Rough figures, taken from calculations and perturbed at random

formula  space group  system  theory  remark  result
θ-Al2O3  -  vacancy left by a missing O atom and Mg occupying one Al site on neighbouring sites  approximate HSE06  -  +1/-1 ionization level above the VBM 3.51 eV
ZB InP  -  Be on In's site next to C on P's site  approximate HSE06  -  -1/-2 charge-state transition energy above the VBM 0.42 eV
wurtzite GaN  -  beryllium at a gallium site next to lithium substituting for gallium  approximate HSE06  the host may rearrange around Be_Ga–Li_Ga(0)  thermodynamic 0/-2 level above the valence band 0.8 eV
rhombohedral LaAlO3  R-3c  first-neighbour pair formed by one H atom in an interstitial position and the V_O defect  approximate HSE06  the atom fills the vacancy  +3/+1 charge-state transition energy above the VBM 1.47 eV
4H-SiC  P63mc  Ge_Si-C_i complex  approximate HSE06  -  ε(0/-1) above the valence band maximum 2.92 eV
monoclinic HfO2  -  S on O's site next to interstitial F  approximate HSE06  S_O–F_i(+6) can rearrange into a lower defect; S_O–F_i(+6) may not be converged; S_O–F_i(+5) can rearrange into a lower defect; the host may rearrange around S_O–F_i(+5); S_O–F_i(+5) may not be converged; S_O–F_i can rearrange into a lower defect  transition level above valence band (+6/+5) 0.65 eV
wurtzite AlN  -  iron at an aluminum site  approximate HSE06  -  transition level above valence band (+1/0) 0.61 eV
Hf0.5Zr0.5O2 in hafnia's polar orthorhombic form, with Hf and Zr in alternate (001) planes  -  W on the Hf sublattice next to the O monovacancy  approximate HSE06  -  transition level above valence band (+3/+2) 3.63 eV
baddeleyite (ZrO2)  -  F_O-Ti_Zr pair  approximate HSE06  -  position of the 0/-1 level above the VBM 4.83 eV
bulk 2H-MoS2  -  S vacancy immediately neighbouring a single Se atom replacing S  approximate HSE06  Se_S–v_S(-1) has its parts in two layers; at or just beyond a band edge in HSE06  transition level for -1/-2 relative to the VBM 1.65 eV
silicon  -  Sb on Si's site next to interstitial H  approximate HSE06  -  location of ε(+2/0) above the valence band edge 0.07 eV
cubic BN  -  C_B-V_N pair  approximate HSE06  C_B–v_N(-2) can rearrange into a lower defect; the host may rearrange around C_B–v_N(-2); C_B–v_N can rearrange into a lower defect  transition level above valence band (0/-2) 4.78 eV